Q: What does ML-DFT (r2SCAN) give for Y2Ga2Ir6Au7 in C2/m?
A: The plasma frequency ω_p is 3.13 eV.

Q: What does ML-DFT (r2SCAN) give for FeCoPt3 in P2_1/m?
A: The plasma frequency ω_p is 4.61 eV.

Task: estimate the ML-DFT (r2SCAN) result for Y4RhPd in P4/mmm.
Answer: unscreened plasma frequency ω_p from the r²SCAN functional 3.48 eV

Q: What does ML-r2SCAN, from the Fermi surface give for Sr2CaP9Ir10Rh5 in P4/nmm?
A: The average plasma frequency ω_p is 3.10 eV.

Task: estimate the ML-DFT (r2SCAN) result for Ba4YNb3O12 in Im-3m.
Answer: unscreened plasma frequency ω_p from the r²SCAN functional 2.49 eV

Q: What does ML-r2SCAN+rVV10 give for TaV3Te8 in P-6m2?
A: The plasma frequency ω_p is 1.20 eV.

Task: estimate the ML-DFT (r2SCAN) result for Co3NiSn8 in Pm-3m.
Answer: plasma frequency ω_p 4.41 eV

Q: What does ML-DFT (r2SCAN) give for Ca9In4P in Pca2_1?
A: The plasma frequency ω_p is 1.44 eV.

Task: estimate the ML-DFT (r2SCAN) result for BaSr2Ga4 in Immm.
Answer: plasma frequency ω_p 2.57 eV

Task: estimate the ML-r2SCAN+rVV10 result for Rb3U2NpS6 in C2/m.
Answer: plasma frequency ω_p 0.59 eV

Q: What does ML-DFT (r2SCAN) give for La6Y3Mg4Ir16 in Pmmm?
A: The plasma frequency ω_p is 2.84 eV.

Task: estimate the ML-DFT (r2SCAN) result for BaSrPd in Pnma.
Answer: plasma frequency ω_p 1.86 eV

Q: What does ML-DFT (r2SCAN) give for CaHf2Ru3 in P4/mmm?
A: The plasma frequency ω_p is 5.41 eV.

Task: estimate the ML-DFT (r2SCAN) result for V2Nb4N3Si3 in C2/c.
Answer: plasma frequency ω_p 3.59 eV

Q: What does ML-DFT (r2SCAN) give for Zr6TiZnPd4 in Fmm2?
A: The plasma frequency ω_p is 2.65 eV.

Q: What does ML-DFT (r2SCAN) give for CaSPtGa5 in Imm2?
A: The plasma frequency ω_p is 4.30 eV.